Mg8Sn5Ge5Rh2 in P-1, no. 2
functional: ML-r2SCAN
elastic constant (C13): 44 GPa

Ga2NaTlCs4F12 in R-3m, no. 166
functional: ML-r2SCAN
zero point energy: 37 meV/atom

RbAs2 in C2/m
functional: ML-r²SCAN+rVV10
highest phonon frequency: 276 cm-1

RuAg4F7 in P-1, no. 2
functional: ML-r²SCAN+U
elastic constant (C44): 9 GPa

AuTi4NGe2 in P-6m2, no. 187
functional: ML-r2SCAN
elastic constant (C44): 74 GPa

CsSmSiS4 in P212121, In on S's site
functional: ML-HSE06
remark: further charges may be stable; 4f levels left out
transition level below conduction band (+1/0): 1.5 eV

AlZnZr4C2 in P-6m2, no. 187
functional: ML-r2SCAN
formation energy with spin-orbit coupling: -0.6 eV/atom

V4GdCa3O12 in Pm, no. 6
functional: ML-r²SCAN+U
mean sound speed: 5.0 km/s

GeZnO2 in Cmcm, no. 63
functional: ML-r2SCAN
net magnetic moment: 0.00 μB per atom

MoTiSe2 in P-3m1, no. 164
functional: ML-r2SCAN
states at Fermi level: 0.54 per eV per atom

NiInGa in F-43m
functional: ML-r2SCAN
vibrational free energy (298 K): -32 meV/atom

MoTiNa2O6 in Fm-3m, no. 225
functional: ML-r2SCAN
predicted least direct gap: 1.7 eV